Output of a DFT surrogate

Calculations on the SnLiRbTe₂Se(111) surface (space group Pm, monoclinic) with ML-r2SCAN+rVV10 yield a surface energy per unit area of 0.31 J m⁻². With ML-r²SCAN, we obtain for a (101̄0) slab of iron palladium oxide Fe₂Pd₃O₈ (space group P6₃mc, hexagonal) a surface energy per unit area of 1.19 J m⁻².